Estimates for ideal, clean interfaces

Within ML-r²SCAN+rVV10, the interface between Mg(0001) and wurtzite-structured BeO(10−10) (remark: this method failed a lab check: a work of adhesion's change between two substrates) is found to have a work of separation of 0.39 J/m².
Pm-3m NdHg(100) on P63/mmc V2GaC(0001) was studied in ML-r²SCAN+rVV10, where its work of separation equals 3.06 J/m².
Within ML-r²SCAN+rVV10, Pnma Ru2Si(010) on Fm-3m K2O(110) (remark: this method failed a lab check: work of separation) is found to have a work of separation of 1.19 J/m².
RuSi(110) covered by Zr₅Si₃(10-10) was studied in ML-r²SCAN+rVV10 (remark: this method failed a lab check: work of separation), where its work of separation equals 4.17 J/m².
Im-3m Li(100) on R-3c Ga2O3(10-11) was studied in ML-r²SCAN+rVV10 (remark: this method failed a lab check: work of separation), where its work of separation equals 3.18 J/m².
C2/m Pt3Si(10-1) on Fm-3m Al(110) was studied in ML-r²SCAN+rVV10, where its work of separation equals 3.61 J/m².
Within ML-r²SCAN+rVV10, Mo₅Si₃(100) covered by Pd(100) is found to have a work of separation of 4.59 J/m².
Au(111) covered by ZrRu(100) was studied in ML-r²SCAN+rVV10, where its work of separation equals 3.71 J/m².
CaWO₄(001) covered by polar orthorhombic ZrO₂(100) was studied in ML-r²SCAN+rVV10, where its work of separation equals 2.3 J/m².
Rb₂PtCl₆(111) covered by CsAgO(100) was studied in ML-r²SCAN+rVV10, where its work of separation equals 0.23 J/m².
Cs₂PtC₂(10-10) covered by Hf(0001) was studied in ML-r²SCAN+rVV10 (remark: this method failed a lab check: work of separation), where its work of separation equals 0.6 J/m².
Within ML-r²SCAN+rVV10, NiAl(110) covered by Mo(100) is found to have a work of separation of 3.81 J/m².
RbLaSe₂(10-14) covered by NdPt₂(110) was studied in ML-r²SCAN+rVV10 (remark: this method failed a lab check: work of separation), where its work of separation equals 1.1 J/m².
AgGaSe₂(110) covered by Ru(10-10) was studied in ML-r²SCAN+rVV10 (remark: this method failed a lab check: work of separation), where its work of separation equals 2.47 J/m².
Fd-3m PrMg2(111) on Fm-3m Ca(110) was studied in ML-r²SCAN+rVV10, where its work of separation equals 1.32 J/m².
P4/mmm FePt(100) on Pnma Co2Si(101) was studied in ML-r²SCAN+rVV10, where its work of separation equals 4.77 J/m².